Approximate values from a learned model for possibly hypothetical materials (not simulated directly).

ML-r²SCAN+rVV10 predicts that a TiAl(101)/Ta-terminated Ta2N(10−11) stack (remark: this method failed a lab check) has a work of interfacial separation per unit area of 4.07 J m⁻².

ML-r²SCAN+rVV10 gives a Cr(110)/OsO2(110) stack (remark: this method failed a lab check) a work of interfacial separation per unit area of 3.90 J m⁻².

ML-r²SCAN+rVV10 predicts that Tl(0001) on BaO(110) (rock salt structure) (remark: this method failed a lab check) has a work of interfacial separation per unit area of 0.80 J m⁻².

ML-r²SCAN+rVV10 predicts that a Sb(0001)/WO3(−101) stack (remark: this method failed a lab check) has a work of interfacial separation per unit area of 0.35 J m⁻².

ML-r²SCAN+rVV10 gives a Co(0001)/NaTaO3(001) stack (remark: this method failed a lab check) a work of interfacial separation per unit area of 1.19 J m⁻².

ML-r²SCAN+rVV10 predicts that a Sr(001)/MgO(110) stack (remark: this method failed a lab check) has a work of interfacial separation per unit area of 1.42 J m⁻².

ML-r²SCAN+rVV10 predicts that a CoAl(110)/O-terminated PtCoO2(0001) stack (remark: this method failed a lab check) has a work of interfacial separation per unit area of 3.52 J m⁻².

ML-r²SCAN+rVV10 gives a K(110)/LiCl(001) stack (remark: this method failed a lab check) a work of interfacial separation per unit area of 0.19 J m⁻².

ML-r²SCAN+rVV10 gives a W(110)/corundum-structured In2O3(11−20) stack (remark: this method failed a lab check) a work of interfacial separation per unit area of 3.25 J m⁻².

ML-r²SCAN+rVV10 gives a Pt(001)/ε-TaN-structured TaN(10−11) stack (remark: this method failed a lab check) a work of interfacial separation per unit area of 4.25 J m⁻².

ML-r²SCAN+rVV10 predicts that a NiAl(110)/Nb-terminated NbB2(0001) stack (remark: this method failed a lab check) has a work of interfacial separation per unit area of 4.38 J m⁻².

ML-r²SCAN+rVV10 predicts that a Sn(100)/BaWO4(101) stack (remark: this method failed a lab check) has a work of interfacial separation per unit area of 0.36 J m⁻².

ML-r²SCAN+rVV10 gives an Au(111)/ThO2(110) stack (remark: this method failed a lab check) a work of interfacial separation per unit area of 0.81 J m⁻².

ML-r²SCAN+rVV10 predicts that a La(111)/BaO(001) stack (remark: this method failed a lab check) has a work of interfacial separation per unit area of 1.00 J m⁻².

ML-r²SCAN+rVV10 predicts that a Ta(110)/TiO2-terminated BaTiO3(001) stack (remark: this method failed a lab check) has a work of interfacial separation per unit area of 3.24 J m⁻².

ML-r²SCAN+rVV10 gives a Pb(111)/Si2N2O(110) stack (remark: this method failed a lab check) a work of interfacial separation per unit area of 0.89 J m⁻².